* In0.25Ga0.75As0.625P0.375/Al0.9375Ga0.0625As0.0625Sb0.9375 heterojunction, coherently strained to (001)-oriented AlAs0.5Sb0.5: ML-HSE06 + spin-orbit coupling estimated first layer's gap 0.7 eV
* In0.75Ga0.25As0.5P0.5/AlAs1−xSbx (x = 0.4375) heterojunction, coherently strained to (110)-oriented InP: ML-HSE06 + spin-orbit coupling estimated first layer's gap 1.0 eV
* Si1−xGex (x = 0.96875)/Si1−xGex (x = 0.625) heterojunction, coherently strained to (001)-oriented Si: ML-HSE06 + spin-orbit coupling estimated first layer's gap 0.48 eV
* AlxGa1−xN (x = 0.125)/MgxZn1−xO (x = 0.0625) heterojunction, coherently strained to (0001)-oriented GaN: ML-HSE06 + spin-orbit coupling estimated first layer's gap 3.4 eV
* Ge1−xSnx (x = 0.09375)/ZnSe heterojunction, coherently strained to (110)-oriented ZnS0.75Se0.25: ML-HSE06 + spin-orbit coupling estimated first layer's gap 0.25 eV
* AlxGa1−xP (x = 0.125)/AlxGa1−xP (x = 0.625) heterojunction, coherently strained to (001)-oriented ZnSe: ML-HSE06 + spin-orbit coupling estimated first layer's gap 1.7 eV
* Al0.75Ga0.25As0.0625Sb0.9375/InxAl1−xAs (x = 0.5625) heterojunction, coherently strained to (110)-oriented InAs: ML-HSE06 + spin-orbit coupling estimated first layer's gap 1.3 eV
* ZnTe/Zn0.6875Mg0.3125S0.0625Se0.9375 heterojunction, coherently strained to (001)-oriented Zn0.03Cd0.97S: ML-HSE06 + spin-orbit coupling estimated first layer's gap 1.9 eV